Source of all values: a machine-learned model estimating the named method's output, not calculations or measurements. Some random noise has been added.

Density functional theory with ML-estimated HSE06 puts the defect binding energy (pair and separate parts all uncharged, positive means bound) for HfZrO4 with O at an interstitial site sitting right next to interstitial Fe at 3.8 eV.
For the pair binding energy for the first-neighbour pair formed by the V_Zn defect and a vacant Te site in ZnTe (remark: all defects neutral), the ML-estimated HSE06 value is 3.01 eV.
Evaluating the pair binding energy (energy of the isolated neutral defects minus that of the neutral pair) for Au at an interstitial site and an extra Cl atom between lattice sites on neighbouring sites in In2O3 (Ia-3) with ML-estimated HSE06 gives 1.75 eV.
In ML-estimated r2SCAN, the dopant segregation energy associated with an interstitial O atom at the buried interface of Ru-covered Ge(001) (remark: an idealized interface) is -0.9 eV.
The value we adopt for the ML-estimated HSE06 neutral complex binding energy of the nearest-neighbour pair of substitutional Be on the Al site and the H interstitial in LaAlO3 (R-3c) is 4.8 eV.
The short answer is that the ML-estimated r2SCAN+rVV10 relaxed work of separation (cost per unit area of detaching the film, with the impurity on the more favourable face) for Mg(0001) on Sc2O3(110) (bixbyite structure) with F at 11.7 atoms per nm² where the two meet (remark: this method failed a lab check: a work of adhesion's change between two substrates) is 1.2 J/m².
ML-estimated r2SCAN puts the interfacial segregation energy for an interstitial Ni atom at the interface that SiGe(001) forms with amorphous Ca0.8Ge0.2O1.2 (remark: an idealized interface; a learned potential made the glass) at 0.2 eV.
Going by ML-estimated r2SCAN+rVV10, the separation energy per unit area (after relaxation, impurity kept on the side that minimizes the energy) for anti-CdI2-type Ta2C(01-11) covered first with Cl at a coverage of 2/3 ML and then with Sr(111) (remark: this method has passed no lab check, and failed one on pairs that react) should be 1.4 J/m².
For the segregation energy (minimum dopant energy over interface sites minus its energy within the semiconductor) for the Ge-on-Si substitution at the interface that Si(001) forms with Co (hcp) (remark: an idealized interface), the ML-estimated r2SCAN value is -0.1 eV.
The ML-estimated HSE06 data give the neutral-state binding energy for SiGe, ordered as zinc blende (the real alloy is random) with Cu on the Si sublattice sitting right next to the Au_Ge substitutional defect as about 0.9 eV.
Entry for substitutional Ga on the Ge site at the boundary between Ge(001) and a film of Eu (remark: an idealized interface): ML-estimated r2SCAN best-site segregation energy (interface minus semiconductor interior) = -1.13 eV.
Result for the Pt interstitial and Al at an interstitial site side by side in Si (Fd-3m), ML-estimated HSE06 level, neutral-pair binding energy (positive when the pair is more stable than its separate neutral parts): 1.3 eV.
